Learned estimates of DFT results (not calculations):

With ML-r²SCAN, we obtain for Cu4AlPd2 (Immm) a predicted band gap of 0.0 eV.